compound; space group; system; theory; result
Tb₂Hf₃Co₃Si₁₀; No. 72; (001) slab; ML-RPBE; E_ads of CH₃ (RPBE) 0.29 eV
Ti4AlC2Bi; P-6m2; (11-20) surface; an ML model of the study of adsorption in HSE06 (starting from r2SCAN's structures); CO adsorption energy (HSE06) -2.24 eV
SnZn₂₃; No. 223; (111) slab; ML-r2SCAN meta-GGA; energy of fluorine adsorption with the regularized-restored SCAN (r²SCAN) functional -0.95 eV
Fe4N5; P-1; (101) surface; ML-r2SCAN meta-GGA; energy of fluorine adsorption with the regularized-restored SCAN (r²SCAN) functional -0.19 eV
Ga₇Ge₂; No. 38; (102) slab; ML-RPBE; ΔE_H (RPBE) 0.21 eV
BaAl₁₂; No. 139; (110) slab; ML-r2SCAN meta-GGA; energy of oxygen adsorption with the regularized-restored SCAN (r²SCAN) functional -2.04 eV
Ba₈Zr₃Si₄₆B₃; No. 11; (101̄) slab; an ML model of the study of adsorption in HSE06+D4 (starting from r2SCAN's structures); E_ads(F) from HSE06+D4 -2.24 eV
PdAsSe; No. 198; (100) slab; an ML model of the study of adsorption in HSE06 (starting from r2SCAN's structures); CO adsorption energy (HSE06) -0.25 eV
Rh₅SnSi; No. 123; (210) slab; ML-RPBE; ΔE_Cl (RPBE) -0.96 eV
FeSi2In3; Pmma; (012) surface; an ML model of the study of adsorption in HSE06+D4 (starting from r2SCAN+rVV10's structures); E_ads(O) from HSE06+D4 -0.72 eV
C15 Laves phase BaPt₂; -; (100) slab; an ML model of the study of adsorption in HSE06 (starting from r2SCAN's structures); HSE06 ΔE_ads(O) 0.06 eV
YPd₆Ge; No. 123; (113) slab; ML-RPBE; E_ads of CO (RPBE) -1.52 eV